Predictions of a model fitted to DFT.

ML-HSE06 hybrid DFT run on Al2Si4O11 [P-1], (001) surface, from the bulk band edges finished: ionization energy = 8.00 eV
ML-HSE06 hybrid DFT run on TmSc₃O₆ [Ibca], (110) slab, from the bulk band edges (remark: 4f levels left out) finished: ionization energy = 6.61 eV
ML-r²SCAN+rVV10 run on RbSbTe₂ [R3̄m], (112̄3) slab, from the bulk band edges finished: ionization energy = 4.17 eV
ML-r²SCAN+rVV10 run on antifluorite potassium sulfide, (111) slab, from the bulk band edges finished: ionization energy = 3.36 eV
ML-r2SCAN meta-GGA run on BaPbSe₂ [I4₁/amd], (211) slab, from the bulk band edges finished: ionization energy = 4.47 eV
ML-r2SCAN meta-GGA run on Na₂LiInAs₂ [Cmce], (201) slab, from the bulk band edges finished: ionization energy = 3.79 eV
ML-r2SCAN meta-GGA run on Pb3BrClO2 [P-1], (013) surface, from the bulk band edges finished: ionization energy = 5.90 eV
ML-r2SCAN meta-GGA run on Sr₃Cu₃Ge₂Bi₃Te₂S₉ [P1], (010) slab, from the bulk band edges finished: ionization energy = 4.76 eV